Approximate values from a learned model for known or invented materials (not simulated directly):

At the ML-r2SCAN with hybrid band edges level, Ta0.9Ga0.1O2.4 on top of 1L-WSe2 (remark: a learned potential made the glass; this method failed a lab check) shows a CBO (Ta0.9Ga0.1O2.4 − WSe2) of 0.28 eV.